Surrogate-model predictions

We ran ML-estimated HSE06 on a pair made of Cl in an interstitial position and a Ga vacancy in zinc-blende GaAs (F-43m, no. 216) and found that its binding energy (positive if they attract) (Fermi level at the valence band's top) is 1.53 eV.

We ran surrogate HSE06 on a pair made of Fe in an interstitial position and a substitutional Al impurity at the Ti site in rutile (TiO₂) and found that its binding energy (positive if they attract) (Al_Ti(0) + Fe_i(+3) → Al_Ti–Fe_i(+3)) is 0.6 eV.

When a pair made of F in an interstitial position and F in an interstitial position in C (Fd-3m, no. 227) is calculated with estimated HSE06, the binding energy (positive if they attract) (Fermi level at the conduction band's bottom) is -0.9 eV.

We ran ML-HSE06 on a pair made of Ni in an interstitial position and a substitutional Y impurity at the Zr site in monoclinic ZrO₂ (P2₁/c, no. 14) and found that its binding energy (positive if they attract) (Fermi level at mid-gap) is 0.4 eV.

When a pair made of a Hf vacancy and a substitutional Fe impurity at the Hf site in monoclinic HfO₂ is calculated with estimated HSE06, the binding energy (positive if they attract) (between neutral defects) is 0.49 eV.

We ran ML-HSE06 on a pair made of Na in an interstitial position and a substitutional Be impurity at the Zn site in zincite (ZnO) and found that its binding energy (positive if they attract) (between neutral defects) is 0.22 eV.

When a pair made of a Si vacancy and a substitutional Mg impurity at the Si site in α-quartz SiO₂ is calculated with ML-predicted HSE06, the binding energy (positive if they attract) (Mg_Si(-2) + v_Si(-3) → Mg_Si–v_Si(-5)) is -2.24 eV.

When a pair made of a Ga self-interstitial and a substitutional Hf impurity at the Ga site in wurtzite GaN (P6₃mc, no. 186) is calculated with estimated HSE06, the binding energy (positive if they attract) (Hf_Ga(+1) + Ga_i(+3) → Hf_Ga–Ga_i(+4)) is -1.05 eV.

We ran ML-estimated HSE06 on a pair made of an O self-interstitial and a substitutional Sn impurity at the Al site in α-Al₂O₃ and found that its binding energy (positive if they attract) (Sn_Al(+1) + O_i(0) → Sn_Al–O_i(+1)) is -0.01 eV.

When a pair made of a substitutional Zn impurity at the Al site and a substitutional Sn impurity at the Al site in wurtzite AlN is calculated with ML-estimated HSE06, the binding energy (positive if they attract) (Fermi level at the valence band's top) is -0.03 eV.

We ran ML-predicted HSE06 on a pair made of O in an interstitial position and Cr in an interstitial position in diamond cubic Si and found that its binding energy (positive if they attract) (between neutral defects) is 0.55 eV.

When a pair made of a substitutional Sn impurity at the In site and a substitutional Ca impurity at the In site in c-In₂O₃ is calculated with ML-HSE06, the binding energy (positive if they attract) (Ca_In(-1) + Sn_In(+1) → Ca_In–Sn_In(0)) is 0.47 eV.